Estimates, from a fitted model

Table. ML-estimated highest zone-center phonon frequency [cm-1].
Mg₃Sb₆O₁₁: 701
HfSiO: 503
DyMnBiO5: 709
SmEuO₃ [Pnma]: 567
NiCNCl: 1936
Fe₀.₉₂Cr₂S₃.₈Te₀.₂: 378
NaTeCN: 2160
Hf₂Ru₁₂P₇: 465
B₃AsP₂: 801
K5Hf4F21: 585
lithium ytterbium sulfide: 312
Te₃AsRuBr₆: 288
KPCO: 1940
KBeSb: 554
Sr₂Fe₀.₆Ni₀.₄TeO₆ [C2/m]: 758
RbK2(BH4)3: 2318
Nb₀.₈₆₃₆Hf₀.₀₄₅₅B₂: 825
Nd₀.₉₅Gd₀.₀₅Cu₁.₀₆As₂: 216
Na₂Li₆Au₂Se₄O₁₅: 865
Sb2Au5: 153
ZnAsS₃: 421
EuSb2ClO4: 652
KNaF3: 408
Rb₂PbBr₄ [P4/mmm]: 124